Estimates, from a fitted model

OK so BiTeF has an ML-estimated band-gap energy of 0.29 electron volts.
OK so TlHg3Te2 has an ML-estimated atomic volume of 28.7 Å³ per atom.
OK so Rb2GePbS4 (#121) has an ML-estimated band-gap energy of 2.59 electron volts.
OK so Re3Ge6.58Ga0.42 has an ML-estimated Debye temperature of 479 K.